At room temperature, La0.7Pb0.3O1.968 has an ML-estimated C_12 of 135 GPa.

At room temperature, Sb2Se0.9S2.1 has an ML-estimated band gap of 1.0 eV.

At room temperature, tetragonal La3Si4Ni29B10 [No. 129] has an ML-estimated lattice constant a of 11.2 Angstrom.

At room temperature, ZnYb2Te4 has an ML-estimated total thermal conductivity of 0.0412 W/(cm K).